Estimated by a model fitted to DFT

We ran surrogate r2SCAN+rVV10 on the cubic LaMg(100)/cubic Co$_{2}$MnSi(211) interface and found that its work of interfacial separation is 3.05 J/m². We ran surrogate r2SCAN+rVV10 on the B2 ErMg(100)/cubic Nb$_{3}$Ge(111) interface and found that its work of interfacial separation is 3.04 J/m².